Estimated by a model fitted to DFT

polar orthorhombic HfO2, C_O-W_Hf complex; ML-estimated HSE06; binding energy of the -3 complex: 0.28 eV